Surrogate-model predictions

| Formula | Symmetry | System | Method | Remark | Result |
|---|---|---|---|---|---|
| HfZrO4 | Pc | Ag occupying one Zr site as a nearest neighbour of an interstitial K atom, an ordered alloy | surrogate HSE06 | - | energy lowering upon pairing, Ag_Zr(-2) + K_i(+1) → Ag_Zr–K_i(-1) 0.95 eV |
| AlN | P63mc | interstitial Sb atom, q = 0, wurtzite | ML-r2SCAN | - | migration enthalpy 1.31 eV |
| θ-Al2O3 | - | complex of C on the O sublattice and Mg substituting for Al at nearest-neighbour separation | ML-predicted HSE06 | shallow levels aren't counted | transition level above valence band (0/-1) 3.1 eV |
| polar orthorhombic HfO2 | - | W at a site normally held by Hf as a nearest neighbour of the Te-on-O substitution | ML-estimated HSE06 | shallow levels aren't counted | transition level below conduction band (-3/-4) 0.67 eV |
| monoclinic ZrO2 | - | Ag_Zr-Zr_i complex | ML-HSE06 | - | charge-neutral pair binding energy 10.53 eV |
| 4H-SiC | - | first-neighbour pair formed by Ag substituting for Si and substitutional N on the C site | ML-estimated HSE06 | shallow levels aren't counted | 0/-1 level, VBM-referenced 1.14 eV |